Machine-learning estimates, not calculations

Calculations on Pm-3m Ti3InN(100) on Pm-3m TiRu(110) with ML-estimated r2SCAN+rVV10 yield a work of separation (WoS) of 4.03 J/m2.